Estimated by a model fitted to DFT

Calculations on an extra Li atom between lattice sites and the N interstitial side by side in monoclinic HfO2 [P21/c] with estimated HSE06 yield a fixed-charge binding energy (q = 0) of 0.64 eV.
Calculations on an extra Cl atom between lattice sites and the V_Ga defect on neighbouring sites in wurtzite GaN with ML-HSE06 yield a binding energy of the -2 complex of 4.17 eV.